Estimates from a network trained on simulations for real and hypothetical materials (not calculations):

* Li2CrCl4 [C2/c]: ML-r²SCAN+U+rVV10 shifted to the HSE06 gap estimated optical absorption onset relative to Eg 0.127 eV
* SrScP2 [C2/m]: ML-r2SCAN meta-GGA vibrational Helmholtz energy A_vib at 1000 K -346 meV per atom